Surrogate-model predictions for possibly hypothetical materials (not calculations)

We ran an ML model of a dielectric-dependent hybrid + spin-orbit coupling on a BiLuO3/La0.5Bi0.5In0.5Y0.5O3 heterostructure, strained to Ba0.5Ca0.5ZrO3 (001) (remark: this method failed a lab check) and found that its valence-band offset (first layer minus the second layer) is 0.2 eV. We ran an ML model of a dielectric-dependent hybrid + spin-orbit coupling on a Sr0.5Pb0.5HfO3/KNbO3 heterostructure, strained to BaTi0.5Ge0.5O3 (001) (remark: this method failed a lab check) and found that its valence-band offset (first layer minus the second layer) is 0.9 eV. When an AgSbO3/LaSc0.5Lu0.5O3 heterostructure, strained to Ba0.5Pb0.5Hf0.75Ti0.25O3 (001) is calculated with an ML model of a dielectric-dependent hybrid + spin-orbit coupling (remark: this method failed a lab check), the valence-band offset (first layer minus the second layer) is 0.3 eV. When a KNbO3/K0.5Ag0.5TaO3 heterostructure, strained to SrTiO3 (001) is calculated with an ML model of a dielectric-dependent hybrid + spin-orbit coupling (remark: this method failed a lab check), the valence-band offset (first layer minus the second layer) is -0.3 eV. We ran an ML model of a dielectric-dependent hybrid + spin-orbit coupling on a La0.5Y0.5ScO3/SrTi0.25Ge0.75O3 heterostructure, strained to SrTiO3 (001) (remark: this method failed a lab check) and found that its valence-band offset (first layer minus the second layer) is -0.1 eV. When a β-Al0.75Ga1.25O3/β-Al1.5In0.5O3 heterostructure, strained to β-Ga2O3 (001) is calculated with an ML model of a dielectric-dependent hybrid + spin-orbit coupling (remark: this method failed a lab check), the valence-band offset (first layer minus the second layer) is 0.2 eV. When a La0.5Bi0.5Ga0.5In0.5O3/KNbO3 heterostructure, strained to NaSbO3 (001) is calculated with an ML model of a dielectric-dependent hybrid + spin-orbit coupling (remark: this method failed a lab check), the valence-band offset (first layer minus the second layer) is 1.0 eV. When LaGaO3/PbZr0.5Ti0.5O3 on La0.5Y0.5ScO3(001) is calculated with an ML model of a dielectric-dependent hybrid + spin-orbit coupling (remark: this method failed a lab check), the valence-band offset (first layer minus the second layer) is -1.0 eV. When PbSnO3/AgTaO3 on PbSnO3(001) is calculated with an ML model of a dielectric-dependent hybrid + spin-orbit coupling (remark: this method failed a lab check), the valence-band offset (first layer minus the second layer) is 0.0 eV. We ran an ML model of a dielectric-dependent hybrid + spin-orbit coupling on KTa0.25Sb0.75O3/NaSbO3 on PbHfO3(001) (remark: this method failed a lab check) and found that its valence-band offset (first layer minus the second layer) is 0.2 eV. We ran an ML model of a dielectric-dependent hybrid + spin-orbit coupling on a β-Al0.5Ga1.5O3/β-In0.5Ga1.5O3 heterostructure, strained to β-Ga2O3 (−201) (remark: this method failed a lab check) and found that its valence-band offset (first layer minus the second layer) is -0.3 eV. We ran an ML model of a dielectric-dependent hybrid + spin-orbit coupling on a Sr0.5Ca0.5SnO3/K0.5Ag0.5Ta0.5Nb0.5O3 heterostructure, strained to SrSnO3 (001) (remark: this method failed a lab check) and found that its valence-band offset (first layer minus the second layer) is -0.9 eV. When a LaYO3/SrSnO3 heterostructure, strained to SrTiO3 (001) is calculated with an ML model of a dielectric-dependent hybrid + spin-orbit coupling (remark: this method failed a lab check), the valence-band offset (first layer minus the second layer) is 0.8 eV. When a β-Al0.75In0.5Ga0.75O3/β-Ga2O3 heterostructure, strained to β-In0.25Ga1.75O3 (010) is calculated with an ML model of a dielectric-dependent hybrid + spin-orbit coupling (remark: this method failed a lab check), the valence-band offset (first layer minus the second layer) is 0.0 eV. When a Sr0.5Pb0.5ZrO3/BaSn0.5Ge0.5O3 heterostructure, strained to BaHf0.5Sn0.5O3 (001) is calculated with an ML model of a dielectric-dependent hybrid + spin-orbit coupling (remark: this method failed a lab check), the valence-band offset (first layer minus the second layer) is 0.8 eV. When AgTa0.25Nb0.75O3/Ba0.5Sr0.5HfO3 on YScO3(001) is calculated with an ML model of a dielectric-dependent hybrid + spin-orbit coupling (remark: this method failed a lab check), the valence-band offset (first layer minus the second layer) is 1.1 eV.